# Surrogate-model predictions for real and hypothetical materials (not calculations)

[ML-r²SCAN with HSE06 band edges] NbRh3 on top of c-BN(001) (remark: this method failed a lab check): φ_Bn = 3.47 eV
[ML-r²SCAN with HSE06 band edges] HfRh on top of diamond(111) (remark: this method failed a lab check): φ_Bn = 4.14 eV
[ML-r²SCAN with HSE06 band edges] PdCu3 on BP(001) (remark: this method failed a lab check): φ_Bn = 1.26 eV
[ML-r²SCAN with HSE06 band edges] HfRh on H-terminated diamond(001) (remark: this method failed a lab check): φ_Bn = 4.40 eV